Estimates from a network trained on simulations (not calculations).

Formula, Symmetry, Theory, C44 [GPa]
PbSn9O20, P2/m, ML-r2SCAN+rVV10, 92